Properties predicted by machine learning for materials that may not exist (not calculations):

ML-hybrid DFT (HSE06) gives a S_{As} center in ZnAs₂ (P4₃2₁2) (remark: further charges may be stable) a transition level above valence band (+1/0) of 1.22 eV.